{"formula": "non-crystalline Si₀.₆₉Bi₀.₁₈La₀.₁₃O₀.₆₈₅N₀.₇₇₃", "xc": "ML-r²SCAN with HSE06's shift", "remark": "a learned potential made the glass; this method failed a lab check", "predicted Tauc-plot optical bandgap [eV]": 3.69}
{"formula": "a-Ag₆₉Ga₃₁", "xc": "ML-r²SCAN with HSE06's shift", "remark": "a learned potential made the glass; this method failed a lab check", "predicted Tauc-plot optical bandgap [eV]": 1.84}
{"formula": "non-crystalline La₀.₉₁Sc₀.₀₉O₀.₆N₀.₆", "xc": "ML-r²SCAN with HSE06's shift", "remark": "a learned potential made the glass; this method failed a lab check", "predicted Tauc-plot optical bandgap [eV]": 2.65}
{"formula": "non-crystalline (Ta₂O₅)₀.₄₀₆(TiO₂)₀.₃₆₂(SrO)₀.₁₈₈(Sc₂O₃)₀.₀₄₃", "xc": "ML-r²SCAN with HSE06's shift", "remark": "a learned potential made the glass; this method failed a lab check", "predicted Tauc-plot optical bandgap [eV]": 4.42}
{"formula": "non-crystalline P₁₉Se₈₁", "xc": "ML-r²SCAN with HSE06's shift", "remark": "a learned potential made the glass; this method failed a lab check", "predicted Tauc-plot optical bandgap [eV]": 1.53}
{"formula": "non-crystalline (SnO₂)₀.₅₅(GeO₂)₀.₂₇(WO₃)₀.₁₅(HfO₂)₀.₀₃", "xc": "ML-r²SCAN with HSE06's shift", "remark": "a learned potential made the glass; this method failed a lab check", "predicted Tauc-plot optical bandgap [eV]": 3.44}
{"formula": "non-crystalline Ge₁₂As₁₉Se₂₉S₄₀", "xc": "ML-r²SCAN with HSE06's shift", "remark": "a learned potential made the glass; this method failed a lab check", "predicted Tauc-plot optical bandgap [eV]": 2.04}
{"formula": "non-crystalline Ge₁₂Te₃₆S₅₂", "xc": "ML-r²SCAN with HSE06's shift", "remark": "a learned potential made the glass; this method failed a lab check", "predicted Tauc-plot optical bandgap [eV]": 0.97}
{"formula": "non-crystalline Ge₁₉As₃₀P₂₀Se₃₁", "xc": "ML-r²SCAN with HSE06's shift", "remark": "a learned potential made the glass; this method failed a lab check", "predicted Tauc-plot optical bandgap [eV]": 1.07}
{"formula": "non-crystalline Hf₀.₆₆Sc₀.₃₄O₀.₇₃₂N₀.₇₃₂", "xc": "ML-r²SCAN with HSE06's shift", "remark": "a learned potential made the glass; this method failed a lab check", "predicted Tauc-plot optical bandgap [eV]": 3.22}
{"formula": "non-crystalline (Al₂O₃)₀.₄₉(P₂O₅)₀.₂₇(La₂O₃)₀.₂₄", "xc": "ML-r²SCAN with HSE06's shift", "remark": "a learned potential made the glass; this method failed a lab check", "predicted Tauc-plot optical bandgap [eV]": 6.57}
{"formula": "non-crystalline Si₇Se₅₀S₄₃", "xc": "ML-r²SCAN with HSE06's shift", "remark": "a learned potential made the glass; this method failed a lab check", "predicted Tauc-plot optical bandgap [eV]": 1.82}